Formula, Symmetry, System, Functional, Remark, E_vac − E_VBM [eV]
BaSm2CoO5, Immm, "(015) surface, from the bulk band edges", ML-r2SCAN+U, 4f levels left out, 4.00
Ag2TeO3, P21/c, "(012) surface, from the bulk band edges", ML-r²SCAN, -, 5.54
(201)-oriented monoclinic S3SiSr surface, "C2/m, #12", from the bulk band edges, ML-r2SCAN+rVV10, -, 6.05
(100)-oriented orthorhombic C2MnO4Si surface, "Pmn21, #31", from the bulk band edges, ML-r2SCAN+U, -, 6.42
YAl2F9, P-3m1, "(01-11) surface, from the bulk band edges", ML-HSE, -, 11.76
(001)-oriented monoclinic Ba2O5Sc2 surface, "C2/m, #12", from the bulk band edges, ML-r2SCAN+rVV10, -, 3.72
MnAl2O4, I-42m, "(001) surface, from the bulk band edges", ML-HSE, -, 7.51
(111)-oriented orthorhombic HfMg2S4 surface, "Pbam, #55", from the bulk band edges, ML-r2SCAN+rVV10, -, 5.93
(001)-oriented monoclinic B2Rb2SSe3 surface, "C2, #5", from the bulk band edges, ML-r²SCAN, -, 4.53
Al2SnTe, I-42d, "(001) surface, from the bulk band edges", ML-r2SCAN+rVV10, -, 5.08
(112)-oriented orthorhombic AgO4SrV surface, "Cmcm, #63", from the bulk band edges, ML-r²SCAN, -, 5.97
MnFe(AsO4)2, Pmn21, "(100) surface, from the bulk band edges", ML-r2SCAN+U, -, 8.17
ScNbCo2Bi2, Pmn21, "(010) surface, from the bulk band edges", ML-HSE, -, 4.07
(0001)-oriented hexagonal CoLa3MnS7 surface, "P63, #173", from the bulk band edges, ML-r²SCAN, -, 5.20
Zn5Te4S, P63/m, "(11-20) surface, from the bulk band edges", ML-HSE, -, 5.64
(40-1)-oriented monoclinic C4H5LiO2 surface, "C2/c, #15", from the bulk band edges, ML-r2SCAN+rVV10, -, 6.11
(001)-oriented tetragonal As2Ba2OSr2 surface, "I4/mmm, #139", from the bulk band edges, ML-r2SCAN+rVV10, -, 2.90
(10-14)-oriented rhombohedral BrGdO surface, "R-3m, #166", from the bulk band edges, ML-HSE, -, 7.29
(01-15)-oriented rhombohedral Ac3Al10Ce2Se20 surface, "R-3m, #166", from the bulk band edges, ML-r2SCAN+rVV10, -, 4.41
(100)-oriented orthorhombic H2NO3RbS surface, "Pbcm, #57", from the bulk band edges, ML-r²SCAN, -, 6.69
(010)-oriented orthorhombic GaO8RuSr4 surface, "Cmmm, #65", from the bulk band edges, ML-HSE, -, 4.55
(001)-oriented orthorhombic Ge3Se4Zn surface, "Pmn21, #31", from the bulk band edges, ML-HSE, -, 4.99
FeAsS4·H2S, P-1, "(010) surface, from the bulk band edges", ML-HSE, -, 6.52
BiZn2VO6, P-1, "(100) surface, from the bulk band edges", ML-r²SCAN, -, 6.66